Rough figures, taken from calculations and perturbed at random.

[approximate DFT-HSE06] The metastable Ec − ε(-2/-3) for N on O's site next to a vacancy of Sc in cubic Sc2O3 (Ia-3) is about 3.45 eV.
Method: approximate DFT-HSE06; property: migration barrier for 3D diffusion; structure: Br migration by the interstitial mechanism in TiO2 (I41/amd, anatase, charge +1); value: 0.89 eV.
With approximate HSE06 + SOC, the ΔEv (In0.625Ga0.375As relative to In0.625Al0.375As) for In0.625Ga0.375As/In0.625Al0.375As on InP(001) is about 0.05 eV.
For zinc substituted for germanium or silicon at the interface of Si0.5Ge0.5 grown on Si(001) (1.69 x 10^14 cm^-2) (remark: the alloy is an ordered stand-in), the E_rel (substitutional, Si atomic layer 3, main interface site = 0) at the approximate DFT-r2SCAN level of theory is 0.34 eV.
